Surrogate-model predictions (not simulated directly)

[ML-HSE] tetragonal H22C20BrN3O7(001) (space group I-4m2), from the bulk band edges: ionization potential = 5.97 eV